ML-r2SCAN gives monoclinic Sr₄MgSn₁₁O₁₆ (100) [Pm, no. 6] a surface energy of 0.32 J/m^2. ML-r2SCAN+U+rVV10 gives Mn5GeBiO10 [C2/c] a formation energy from the elements of -1.92 eV atom⁻¹. ML-r2SCAN predicts that orthorhombic Er₃InS₆ [Cmc2₁, no. 36] has a formation energy from the elements of -1.99 eV atom⁻¹. ML-PBEsol gives the (100) surface of Cu3AuSn [P213] a work function of 4.63 eV. ML-HSE06 gives monoclinic Pu₂H₁₇C₁₄SeI₂O₂ [P2₁, no. 4] a predicted bandgap of 1.87 eV. ML-r2SCAN with hybrid band edges gives amorphous Sc0.9Al0.1O1.5 on GaN (remark: a learned potential made the glass; this method failed a lab check) a conduction-edge offset (Sc₀.₉Al₀.₁O₁.₅ relative to GaN) of 1.81 eV. ML-r2SCAN predicts that hexagonal Sc₅Ge₃C (112̄1) [P6₃/mcm, no. 193] has a surface energy of 1.40 J/m^2. ML-HSE06 predicts that tetragonal Ba₂HfMoO₆ [I4/mmm, no. 139] has a predicted bandgap of 1.14 eV. ML-r2SCAN predicts that a dilute Fe impurity in fcc scandium has an E_sol relative to the pure solute element of 0.67 eV. ML-HSE06 predicts that the (100) surface of Li3FeIn2O6 [C2/m] (from the bulk band edges) has an ionisation energy of 6.23 eV. ML-r2SCAN predicts that LaPaO4 [Fd-3m] (at 300 K) has a lattice thermal conductivity without isotope scattering of 7.9 W/m-K. ML-r2SCAN predicts that tetragonal Ni₂IrZn₄ [I4/mmm, no. 139] has a rigidity modulus of 66 GPa. ML-HSE06 + SOC predicts that AlAs0.4375Sb0.5625/Al0.1875Ga0.8125Sb on AlAs0.875Sb0.125(001) (remark: this method failed a lab check) has a barrier height for holes going from AlAs₀.₄₃₇₅Sb₀.₅₆₂₅ to Al₀.₁₈₇₅Ga₀.₈₁₂₅Sb of -0.81 eV. ML-r2SCAN+rVV10 gives bilayer Li₂Sn(OH)₆ (remark: this method failed a lab check) a work of separation W_sep of 0.463 J/m^2. ML-r2SCAN predicts that a neutral N vacancy (VN) in monoclinic MnSc₂Hf₂N₅ [C2/m, no. 12] (under nitrogen-rich conditions) has a formation energy of 3.34 eV. ML-HSE06 + SOC predicts that the interface of Hf₀.₃₇₅Ge₀.₅₃₁₂₅Ga₀.₀₉₃₇₅ with Si₀.₁₈₇₅Ge₀.₈₁₂₅, pseudomorphic on Ge(110) (remark: this method failed a lab check) has a barrier height for electrons going from Hf₀.₃₇₅Ge₀.₅₃₁₂₅Ga₀.₀₉₃₇₅ to Si₀.₁₈₇₅Ge₀.₈₁₂₅ of -0.04 eV. ML-r2SCAN with HSE06's shift gives amorphous Te₀.₇₆Ba₀.₂₄O₁.₇₆ (remark: a learned potential made the glass; this method failed a lab check) a predicted Tauc optical gap of 3.72 eV. an ML model of a dielectric-dependent hybrid + SOC predicts that the interface of β-Al₁.₂₅In₀.₅Ga₀.₂₅O₃ with β-Al₀.₅In₀.₂₅Ga₁.₂₅O₃, pseudomorphic on β-Al₀.₅Ga₁.₅O₃(001) (remark: this method failed a lab check) has a barrier height for holes going from β-Al₁.₂₅In₀.₅Ga₀.₂₅O₃ to β-Al₀.₅In₀.₂₅Ga₁.₂₅O₃ of -0.14 eV. ML-r2SCAN predicts that rhombohedral Ac₂Mn₃Al (0001) [R3̄m, no. 166] has a surface energy of 0.99 J/m^2. ML-r2SCAN gives the (102) surface of PdGeTe [Pca21] a surface energy of 0.69 J/m^2. ML-r2SCAN+rVV10 predicts that orthorhombic Zn₂NI [Pnma, no. 62] has a rigidity modulus of 29.3 GPa. ML-r2SCAN gives the (Ag_Ga + Ga_Ag) defect complex in orthorhombic AgGa [Pnma, no. 62] (charge: 0) a formation energy of a pair of neighbouring anti-site defects of 0.27 eV. ML-r2SCAN gives orthorhombic AcNb₃O₉ [Pmmn, no. 59] an average lattice thermal conductivity κL at 300 K without isotope scattering (Boltzmann transport equation, r2SCAN) of 3.11 W/m-K. ML-r2SCAN+rVV10 predicts that amorphous Mo₀.₅₄B₀.₁₃H₀.₃₃ (ρ = 1.626 g/cm³) (remark: a learned potential made the glass) has a Young's modulus of 149 GPa.